Estimates for ideal, clean interfaces

compound & functional & work of interfacial separation [J/m^2] \\
\hline
W (100) (Im-3m) on top of CuAl (10-1) (C2/m) & ML-predicted r2SCAN+rVV10 & 4.42 \\